Machine-learning estimates, not calculations

V2AlC(0001)/Ti3Ge(101) junction by ML-estimated r²SCAN+rVV10 -> separation work 4.35 J/m2
Ta5N6(0001)/Si(100) junction by ML-estimated r²SCAN+rVV10 (remark: this method failed a lab check: work of separation) -> separation work 2.51 J/m2
IrGe(101)/PdSi(011) junction by ML-estimated r²SCAN+rVV10 -> separation work 2.7 J/m2
P4/mmm MnPd(101) on P-6m2 WC(10-10) by ML-estimated r²SCAN+rVV10 -> separation work 3.24 J/m2
PtCoO2(0001)/CaZn2As2(0001) junction by ML-estimated r²SCAN+rVV10 (remark: this method failed a lab check: work of separation) -> separation work 3.15 J/m2
Nb5Te4(110)/BiAlO3(11-20) junction by ML-estimated r²SCAN+rVV10 (remark: this method failed a lab check: work of separation) -> separation work 1.02 J/m2
Mo3Ge(111)/RbSmS2(0001) junction by ML-estimated r²SCAN+rVV10 (remark: this method failed a lab check: work of separation) -> separation work 0.43 J/m2
Zr(0001)/ZrTe2(0001) junction by ML-estimated r²SCAN+rVV10 -> separation work 1.85 J/m2
Fm-3m DyH2(110) on Cmcm ZrGe2(021) by ML-estimated r²SCAN+rVV10 -> separation work 1.46 J/m2
GdSb(100)/Sn(100) junction by ML-estimated r²SCAN+rVV10 -> separation work 1.06 J/m2
CaSO4(100)/InSe(0001) (P6_3/mmc) junction by ML-estimated r²SCAN+rVV10 -> separation work 0.21 J/m2
LuRh2(111)/body-centered cubic W(110) junction by ML-estimated r²SCAN+rVV10 -> separation work 5.36 J/m2